Estimated by a model fitted to DFT

## 3C-SiC (F-43m), Be on Si's site next to interstitial O
ML-predicted HSE06 results
binding energy (positive if they attract) (Fermi level at the valence band's top): 1.99 eV

## low quartz (SiO2), B on Si's site next to Ba on Si's site
ML-estimated HSE06 results
binding energy of the pair in charge state +2: 2.01 eV